Calculated results with some random noise added

Compound  System  Method  Result
Hf0.5Zr0.5O2 in hafnia's polar orthorhombic form, with Hf and Zr in alternate (001) planes  first-neighbour pair formed by Sc on the Hf sublattice and the W-on-Hf substitution  approximate HSE06  -1/-2 charge-state transition energy above the VBM 5.17 eV
C-type Sc2O3  Zr substituting for Sc in the first coordination shell of one N atom in place of a host O atom  approximate HSE06  transition level above valence band (+2/+1) 1.92 eV
La2O3  interstitially diffusing P, q = -1, hexagonal  approximate r2SCAN  long-range migration barrier (within the (0 0 1) plane) 0.85 eV
Ti  Re_Ti–V_Ti complex, hcp  approximate r2SCAN  energy barrier for diffusion (excluding formation) (within the (0 0 1) plane) 0.76 eV